YIn3 on BP(001); ML-r²SCAN with HSE06 band edges (remark: this method failed a lab check); Schottky barrier height for electrons 0.83 eV
junction between ZnTe and In0.625Al0.125Ga0.25As on ZnTe(110); ML-HSE06 + SOC (remark: this method failed a lab check); conduction band offset (In0.625Al0.125Ga0.25As relative to ZnTe) -1.52 eV